Learned estimates of DFT results for materials that may not exist (not first-principles results)

With ML-r2SCAN+rVV10, we obtain for BeCd₂STe₂ [Imm2] a modulus of rigidity of 21 GPa.

Calculations on CoO₃Zn [C2/c] with ML-r2SCAN+U yield a modulus of rigidity of 58 GPa.